ML-DFT-r2SCAN predicts that a neutral Ba vacancy (V_Ba) in BaPtGe3 (space group Cmcm, orthorhombic) (Ba-rich conditions) has a formation enthalpy of 3.7 eV.
ML-DFT-r2SCAN gives a neutral Ti vacancy (V_Ti) in TaTi2SiN4 (space group Cm, monoclinic) (Ti-rich conditions) a formation enthalpy of 2.2 eV.